Approximate values: calculated results with some random noise added.

Next is an AlSb0.6875As0.3125/Al0.0625Ga0.9375As0.3125Sb0.6875 heterostructure on a (001) GaSb substrate, where approximate HSE06+SOC puts the conduction band offset Ec(second layer) − Ec(first layer) at -0.3 eV.
Approximate HSE06+SOC predicts the conduction band offset Ec(second layer) − Ec(first layer) for a Ga0.0625Al0.9375P/GaAs heterostructure on a (110) AlP0.875Sb0.125 substrate to be about 0.22 eV.
In this work, the conduction band offset Ec(second layer) − Ec(first layer) for a Ga0.5625Al0.4375Sb/AlSb heterostructure on a (001) InAs substrate at the approximate HSE06+SOC level is about 0.27 eV.
Using approximate HSE06+SOC, we find that the conduction band offset Ec(second layer) − Ec(first layer) for a Zn0.875Mg0.125S0.3125Te0.6875/In0.375Ga0.625As0.875Sb0.125 heterostructure on a (110) InP substrate (remark: this method failed a lab check: barrier for electrons) is about -0.77 eV.
What does approximate dielectric-dependent hybrid+SOC give for the conduction band offset Ec(second layer) − Ec(first layer) of a β-Ga1.25Al0.75O3/β-In0.25Al0.75GaO3 heterostructure on a (−201) β-Ga2O3 substrate? about -0.21 eV.
For Al0.6875Ga0.3125As0.3125Sb0.6875/Al0.5Ga0.5Sb on Al0.8125Ga0.1875Sb(001), the conduction band offset Ec(second layer) − Ec(first layer) expected from approximate HSE06+SOC is about 0.2 eV.
The conduction band offset Ec(second layer) − Ec(first layer) for an In0.125Al0.875As0.0625P0.9375/Al0.375Ga0.625As0.9375Sb0.0625 heterostructure on a (001) GaAs substrate, according to approximate HSE06+SOC, is 0.68 eV.
Within the approximate HSE06+SOC approximation, the conduction band offset Ec(second layer) − Ec(first layer) for an In0.625Ga0.375As0.5625P0.4375/InP heterostructure on a (110) InP substrate takes the value 0.23 eV.
Next is a Bi0.5Y0.5ScO3/Pb0.5Ca0.5HfO3 heterostructure on a (001) Y0.5Bi0.5ScO3 substrate (remark: this method failed a lab check: barrier for electrons), where approximate dielectric-dependent hybrid+SOC puts the conduction band offset Ec(second layer) − Ec(first layer) at about 0.23 eV.
Within approximate HSE06+SOC, the conduction band offset Ec(second layer) − Ec(first layer) for Al0.6875Ga0.3125Sb/AlAs0.1875Sb0.8125 on GaSb(001) comes to -0.24 eV.
With the approximate HSE06+SOC functional, the conduction band offset Ec(second layer) − Ec(first layer) for an AlP0.5625As0.4375/Ga0.75In0.25P heterostructure on a (001) GaAs substrate works out to 0.4 eV.
The approximate dielectric-dependent hybrid+SOC number for the conduction band offset Ec(second layer) − Ec(first layer) of a β-Ga2O3/β-Al1.25In0.25Ga0.5O3 heterostructure on a (−201) β-Ga2O3 substrate is 0.68 eV.
